We used a machine-learned model to estimate what the named method would give for every value below; these are not calculations or measurements. Some random noise has been added.

System: the first-neighbour pair formed by an interstitial Na atom and Ni occupying one Ge site in germanium; functional: ML-predicted HSE06; neutral-pair binding energy: 0.9 eV.
Evaluating the capture energy (drop in energy on adding one neutral interstitial to the neutral cluster) for an interstitial W atom added to the Ga4V cluster in Si (Fd-3m) with ML-predicted HSE06 gives 1.8 eV.
Evaluating the pair binding energy for a single Zn atom replacing Si and the Zn-on-Si substitution in adjacent positions in the Si (Fd-3m) lattice (remark: all defects neutral) with ML-predicted HSE06 gives about 1.17 eV.
Using ML-predicted HSE06, we find that the defect binding energy (pair and separate parts all uncharged, positive means bound) for silicon containing the O interstitial and one S atom in an interstitial position as nearest neighbours is 0.6 eV.
For the total binding energy (fully separated minus clustered, neutral charge states throughout) for the Zn2V complex in Ge (Fd-3m), the ML-predicted HSE06 value is about 2.2 eV.
Evaluating the sequential binding energy (energy with which the preformed neutral cluster holds one further neutral interstitial) for Zr at an interstitial site attached to the vacancy-dopant cluster B4V in Si with ML-predicted HSE06 gives 4.4 eV.
Result for Ge (Fd-3m) containing one Co atom in an interstitial position attached to a vacancy decorated with four N on adjacent substitutional sites, ML-predicted HSE06 level, trapping energy (energy released when the neutral cluster binds one more neutral interstitial): 0.6 eV.
ML-predicted HSE06 binding energy (energy released when two neutral defects form a neutral pair) for the nearest-neighbour pair of interstitial Co and interstitial Mo in germanium: about 1.0 eV.
In the case of the Ni_i defect added to the Zn3V complex in silicon, the trapping energy (energy released when the neutral cluster binds one more neutral interstitial) from ML-predicted HSE06 is 1.73 eV.
The value we adopt for the ML-predicted HSE06 pairwise binding energy of the 1NN complex of a single Cu atom replacing Si with one S atom in place of a host Si atom in SiGe (F-43m) (remark: all defects neutral) is about 1.3 eV.
The predicted full dissociation energy (cost of separating the cluster into a vacancy and individual dopants, all neutral) for the SbGaV complex in germanium, using ML-predicted HSE06, is 2.1 eV.
Here the interstitial trapping energy (energy before capture minus energy after, neutral charge states throughout) for Si (Fd-3m) containing an interstitial O atom attached to a single Sb4V defect is given by ML-predicted HSE06 as 0.7 eV.
In the case of a cluster of four P substituted next to a vacancy in silicon after capturing a single B interstitial (remark: all defects neutral), the stepwise interstitial binding energy from ML-predicted HSE06 is about 3.4 eV.
The ML-predicted HSE06 number for the trap binding energy (last interstitial only, all species neutral, positive if trapped) of an interstitial vanadium atom bound to a complex of one vacancy and three Al on adjoining lattice sites in germanium is about 3.03 eV.
The value we adopt for the ML-predicted HSE06 binding energy of the Pt-on-Si substitution and the Bi-on-Si substitution in adjacent positions in the Si (Fd-3m) lattice (remark: all defects neutral) is about 1.3 eV.
Using ML-predicted HSE06, we find that the binding energy (cost of moving the two defects far apart, all species neutral) for Cu on a host lattice site paired with Co substituting for Si at nearest-neighbour distance in silicon is 0.7 eV.
Property: total binding energy (fully separated minus clustered, neutral charge states throughout); system: a vacancy whose nearest neighbours include three Ga in Ge; ML-predicted HSE06 value: 1.8 eV.
